Estimated by a model fitted to DFT

We ran ML-estimated r²SCAN+rVV10 on AlSb (111)A on top of BaSe3 (100) and found that its interfacial work of separation is 1.3 J/m^2.
When Fm-3m AcH2(111) on Fd-3m Bi2Ir2O7(111) is calculated with ML-estimated r²SCAN+rVV10, the interfacial work of separation is 3.8 J/m^2.
We ran ML-estimated r²SCAN+rVV10 on Pbcn Rh2O3(001) on Fm-3m Na2Te(110) and found that its interfacial work of separation is 1.7 J/m^2.
We ran ML-estimated r²SCAN+rVV10 on Pnma Sb2Se3(100) on Pnma SrHfO3(001) and found that its interfacial work of separation is 0.6 J/m^2.
We ran ML-estimated r²SCAN+rVV10 on Ti2AlN (10-10) on top of Rb2HgO2 (110) (remark: this method failed a lab check: work of separation) and found that its interfacial work of separation is 1.6 J/m^2.
We ran ML-estimated r²SCAN+rVV10 on P21/m Nb2Se3(10-1) on F-43m BeTe(110) (remark: this method failed a lab check: work of separation) and found that its interfacial work of separation is 0.3 J/m^2.
We ran ML-estimated r²SCAN+rVV10 on Pnma IrSi(010) on Pm-3m ErMg(111) and found that its interfacial work of separation is 3.5 J/m^2.
We ran ML-estimated r²SCAN+rVV10 on NaCl (001) covered by Zr (0001) (remark: this method failed a lab check: a work of adhesion's change between two substrates) and found that its interfacial work of separation is 0.6 J/m^2.
When TbZn (100) on top of MgB9N (10-11) is calculated with ML-estimated r²SCAN+rVV10 (remark: this method failed a lab check: work of separation), the interfacial work of separation is 3.5 J/m^2.
We ran ML-estimated r²SCAN+rVV10 on Mg-terminated MgB2 (0001) covered by CuAu (101) (remark: this method has passed no lab check, and failed one on pairs that react) and found that its interfacial work of separation is 2.8 J/m^2.
When Fd-3m LaRu2(110) on P4/nmm BiOF(001) is calculated with ML-estimated r²SCAN+rVV10 (remark: this method failed a lab check: work of separation), the interfacial work of separation is 1.4 J/m^2.
When FeNi3 (110) on top of Mo (110) is calculated with ML-estimated r²SCAN+rVV10, the interfacial work of separation is 5.3 J/m^2.
When Fd-3m SrPd2(100) on I41md NbP(001) is calculated with ML-estimated r²SCAN+rVV10, the interfacial work of separation is 2.9 J/m^2.
When PrB6 (111) on top of hexagonal NbN (10-10) is calculated with ML-estimated r²SCAN+rVV10, the interfacial work of separation is 1.6 J/m^2.
When Sn (110) on top of Ac (111) is calculated with ML-estimated r²SCAN+rVV10, the interfacial work of separation is 2 J/m^2.
When P21/c Co2Al9(101) on I4/mmm MoSi2(101) is calculated with ML-estimated r²SCAN+rVV10, the interfacial work of separation is 3.5 J/m^2.